Learned estimates of DFT results for possibly hypothetical materials (not calculations)

When AlAs0.4375Sb0.5625/InP on GaSb(110) is calculated with ML-HSE06 + SOC (remark: this method failed a lab check), the conduction band offset (InP relative to AlAs₀.₄₃₇₅Sb₀.₅₆₂₅) is -0.95 eV.

When GaAs0.6875Sb0.3125/GaP0.875Sb0.125 on GaAs(110) is calculated with ML-HSE06 + SOC (remark: this method failed a lab check), the conduction band offset (GaP₀.₈₇₅Sb₀.₁₂₅ relative to GaAs₀.₆₈₇₅Sb₀.₃₁₂₅) is 0.13 eV.

When AlP/Al0.4375In0.5625As0.1875P0.8125 on GaAs(001) is calculated with ML-HSE06 + SOC (remark: this method failed a lab check), the conduction band offset (Al₀.₄₃₇₅In₀.₅₆₂₅As₀.₁₈₇₅P₀.₈₁₂₅ relative to AlP) is 0.54 eV.

When the junction between InP and In₀.₁₂₅Al₀.₆₂₅Ga₀.₂₅As₀.₅Sb₀.₅, pseudomorphic on In₀.₆₂₅Ga₀.₃₇₅As₀.₅₆₂₅Sb₀.₄₃₇₅(001) is calculated with ML-HSE06 + SOC (remark: this method failed a lab check), the conduction band offset (In₀.₁₂₅Al₀.₆₂₅Ga₀.₂₅As₀.₅Sb₀.₅ relative to InP) is 0.62 eV.

We ran ML-HSE06 + SOC on the junction between Si₁₋ₓSnₓ (x = 0.4375) and Si₁₋ₓGeₓ (x = 0.25), pseudomorphic on Si₀.₇₅Ge₀.₂₅(001) (remark: this method failed a lab check) and found that its conduction band offset (Si₀.₇₅Ge₀.₂₅ relative to Si₀.₅₆₂₅Sn₀.₄₃₇₅) is 0.01 eV.

When the junction between In₀.₃₇₅Al₀.₆₂₅As₀.₁₈₇₅P₀.₈₁₂₅ and In₀.₅₆₂₅Al₀.₄₃₇₅As₀.₇₅P₀.₂₅, pseudomorphic on GaAs(001) is calculated with ML-HSE06 + SOC (remark: this method failed a lab check), the conduction band offset (In₀.₅₆₂₅Al₀.₄₃₇₅As₀.₇₅P₀.₂₅ relative to In₀.₃₇₅Al₀.₆₂₅As₀.₁₈₇₅P₀.₈₁₂₅) is 0.02 eV.

We ran ML-HSE06 + SOC on the junction between CdS₁₋ₓSeₓ (x = 0.4375) and In₀.₈₁₂₅Al₀.₁₈₇₅As₀.₃₁₂₅Sb₀.₆₈₇₅, pseudomorphic on InP(001) (remark: this method failed a lab check) and found that its conduction band offset (In₀.₈₁₂₅Al₀.₁₈₇₅As₀.₃₁₂₅Sb₀.₆₈₇₅ relative to CdS₀.₅₆₂₅Se₀.₄₃₇₅) is 0.46 eV.

We ran ML-HSE06 + SOC on the junction between InₓAl₁₋ₓAs (x = 0.5) and InₓGa₁₋ₓAs (x = 0.625), pseudomorphic on In₀.₃₇₅Al₀.₆₂₅As(001) (remark: this method failed a lab check) and found that its conduction band offset (In₀.₆₂₅Ga₀.₃₇₅As relative to In₀.₅Al₀.₅As) is -0.61 eV.

When the junction between In₀.₃₁₂₅Ga₀.₆₈₇₅As₀.₇₅Sb₀.₂₅ and InP, pseudomorphic on In₀.₃₇₅Al₀.₆₂₅As(001) is calculated with ML-HSE06 + SOC (remark: this method failed a lab check), the conduction band offset (InP relative to In₀.₃₁₂₅Ga₀.₆₈₇₅As₀.₇₅Sb₀.₂₅) is 0.14 eV.

When the junction between Ge₁₋ₓSnₓ (x = 0.03125) and Ge₁₋ₓSnₓ (x = 0.125), pseudomorphic on GaAs(110) is calculated with ML-HSE06 + SOC (remark: this method failed a lab check), the conduction band offset (Ge₀.₈₇₅Sn₀.₁₂₅ relative to Ge₀.₉₆₈₇₅Sn₀.₀₃₁₂₅) is -0.13 eV.

When the junction between GaAs₁₋ₓPₓ (x = 0.25) and Al₀.₂₅Ga₀.₇₅As₀.₂₅P₀.₇₅, pseudomorphic on GaAs(110) is calculated with ML-HSE06 + SOC (remark: this method failed a lab check), the conduction band offset (Al₀.₂₅Ga₀.₇₅As₀.₂₅P₀.₇₅ relative to GaAs₀.₇₅P₀.₂₅) is 0.11 eV.

We ran ML-HSE06 + SOC on In0.25Al0.6875Ga0.0625N/GaN on GaN(0001) (remark: this method failed a lab check) and found that its conduction band offset (GaN relative to In₀.₂₅Al₀.₆₈₇₅Ga₀.₀₆₂₅N) is -0.04 eV.

When MgS0.125Se0.875/CdS0.625Te0.375 on ZnTe(001) is calculated with ML-HSE06 + SOC (remark: this method failed a lab check), the conduction band offset (CdS₀.₆₂₅Te₀.₃₇₅ relative to MgS₀.₁₂₅Se₀.₈₇₅) is -1.08 eV.

We ran ML-HSE06 + SOC on the junction between Al₀.₅Ga₀.₅As₀.₆₂₅Sb₀.₃₇₅ and InAs₁₋ₓPₓ (x = 0.6875), pseudomorphic on InP(110) (remark: this method failed a lab check) and found that its conduction band offset (InAs₀.₃₁₂₅P₀.₆₈₇₅ relative to Al₀.₅Ga₀.₅As₀.₆₂₅Sb₀.₃₇₅) is -0.64 eV.

When the junction between InP and Al₀.₇₅Ga₀.₂₅As₀.₀₆₂₅Sb₀.₉₃₇₅, pseudomorphic on InP(001) is calculated with ML-HSE06 + SOC (remark: this method failed a lab check), the conduction band offset (Al₀.₇₅Ga₀.₂₅As₀.₀₆₂₅Sb₀.₉₃₇₅ relative to InP) is 0.61 eV.

When the junction between Hg₀.₁₈₇₅Cd₀.₈₁₂₅S₀.₈₇₅Se₀.₁₂₅ and HgₓCd₁₋ₓS (x = 0.0625), pseudomorphic on ZnSe₀.₅₆₂₅Te₀.₄₃₇₅(001) is calculated with ML-HSE06 + SOC (remark: this method failed a lab check), the conduction band offset (Hg₀.₀₆₂₅Cd₀.₉₃₇₅S relative to Hg₀.₁₈₇₅Cd₀.₈₁₂₅S₀.₈₇₅Se₀.₁₂₅) is 0.18 eV.